{"compound": "CuP", "space_group": "P213", "system": "Cu migration by the vacancy mechanism, path: the easiest", "method": "ML-HSE06 on a learned potential's paths", "migration barrier E_m [eV]": 0.66}